Learned estimates of DFT results for real and hypothetical materials.

[ML-r2SCAN] Bi6NbO12 (space group R-3), neutral O vacancy, O-rich: formation enthalpy = -0.49 eV
[ML-r2SCAN+U] Mg5As3O8 (space group Cmcm): shear modulus G = 52 GPa
[ML-r2SCAN] BaRh₂As₂ (space group I4/mmm), pair of As_Rh and Rh_As antisite defects, charge: 0: antisite pair formation energy (nearby sites) = 3.21 eV
[ML-r2SCAN] Mn₃Pd₄In (space group C2): bulk modulus B0 = 135 GPa
[ML-HSE06] BiCa₃AlO₆ (space group R3m): predicted VBM–CBM gap = 2.64 eV
[ML-r2SCAN+rVV10] TlI₃Br₄ (space group Amm2): shear modulus G = 5.0 GPa
[ML-HSE06+SOC] interface of MgSe₀.₇₅Te₀.₂₅ with Si₀.₅Ge₀.₅, strained to GaAs₀.₃₄P₀.₆₆ (110) (remark: this method failed a lab check): conduction band offset ΔEc (positive if lower in MgSe₀.₇₅Te₀.₂₅) = 0.03 eV
[ML-r2SCAN] Sr₁₀Sc₆Co₉Si₁₁ (space group Pnma): electrical resistivity at 300 K = 156 μΩ·cm
[ML-r2SCAN+rVV10] In₂Ga₃AlAs₆(10-1) slab (space group P2₁): surface energy = 0.76 J/m^2
[ML-r2SCAN+rVV10 with HSE06 band edges] MoSi2-type OsAl₂ (001)/rhombohedral Bi₂Te₃ (0001) stack: valence band offset ΔEv (positive if lower in Bi₂Te₃) = 0.42 eV
[ML-r2SCAN+rVV10] GdCuCr₄S₈ (space group F-43m): isotropic average of the lattice thermal conductivity tensor at 300 K without isotopic disorder (phonon Boltzmann equation, r2SCAN meta-GGA) = 7.3 W m-1 K-1
[ML-r2SCAN+rVV10] Hf₂H₃AgN₆O₂ (space group P2₁/c): conduction-band effective mass = 1.93 m_e
[ML-r2SCAN] Dy₃Si₃O₁₀Br (space group P2₁/c): conduction-band effective mass = 0.56 m_e
[ML-r2SCAN+rVV10] Mg₃AsP (space group P3m1), temperature: 300: isotropic average of the lattice thermal conductivity tensor at 300 K without isotopic disorder (phonon Boltzmann equation, r2SCAN meta-GGA) = 1.93 W m-1 K-1
[ML-r2SCAN+rVV10] C₁₀H₁₁WO₂ (space group P-1): hole effective mass mp* = 13.9 m_e
[ML-HSE06] Sc₂SnSe₄ (space group Fd-3m): high-frequency dielectric constant = 9.5
[ML-r2SCAN+rVV10] Ba(110) on CdF2(111) (fluorite structure) (remark: this method failed a lab check): ideal work of separation (W_sep) = 1.79 J/m^2
[an ML model of a dielectric-dependent hybrid+SOC] interface of SrHfO₃ with KTaO₃, strained to PbHfO₃ (001) (remark: this method failed a lab check): conduction band offset ΔEc (positive if lower in SrHfO₃) = -2.37 eV
[ML-r2SCAN+rVV10] P24H16Cl2CuN2O4 (space group P-1): formation energy from the elements = -0.37 eV atom⁻¹
[ML-HSE06] NaKMoS4 (space group P4/n): predicted VBM–CBM gap = 2.06 eV
[ML-r2SCAN+rVV10] Sb2OTe2 (space group C2/m), (001) surface: ionization potential (IP) = 4.96 eV
[ML-HSE06] Sr₂AcMoO₆ (space group P2₁/c): high-frequency dielectric constant = 4.30
[ML-r2SCAN] NbW₄(010) slab (space group C2/m): workfunction = 4.70 eV
[ML-r2SCAN+rVV10 with HSE06 band edges] ML MoS₂ on a Ni (111) electrode (remark: this method failed a lab check): ΦBn = 0.77 eV
[ML-r2SCAN] film of TaZr on amorphous Al₂O₃ (remark: a learned potential made the glass; this method failed a lab check): effective metal work function = 3.71 eV
[ML-r2SCAN+rVV10] Sn3GeS8 (space group P-4): hole effective mass mp* = 1.81 m_e
[ML-PBEsol+SOC] platinum diboride (space group P6₃/mmc): electrical resistivity at 300 K = 24.9 μΩ·cm
[ML-r2SCAN+rVV10] Sr₂BiInS₅ (space group Cmc2₁), neutral missing Sr atom, Sr-rich conditions: formation enthalpy = 6.93 eV
[ML-r2SCAN] yttrium oxyorthogermanate (space group Cmcm): isotropic average of the lattice thermal conductivity tensor at 300 K without isotopic disorder (phonon Boltzmann equation, r2SCAN meta-GGA) = 5.2 W m-1 K-1
[ML-r2SCAN] La₂Ni (space group Pnma): formation energy from the elements = -0.20 eV atom⁻¹
[ML-r2SCAN with HSE06 band edges] MoPt2Si3 on ZnO(10-10) (remark: this method failed a lab check): ΦBn = -0.15 eV
[ML-HSE06] H₃₂C₂₁N₆O₁₄ (space group Cm): predicted VBM–CBM gap = 4.06 eV